Surrogate-model predictions

4H-silicon carbide, carbon-site indium next to the chromium interstitial (In_C–Cr_i) / estimated DFT-HSE06 (remark: shallow levels aren't counted) / (0/+) defect level above the top of the valence band 1.89 eV
polar orthorhombic hafnium oxide in #29, hafnium-site lutetium next to hafnium-site tantalum (Lu_Hf–Ta_Hf) / ML-DFT-HSE06 (remark: shallow levels aren't counted) / (5-/4-) defect level above the top of the valence band 5.68 eV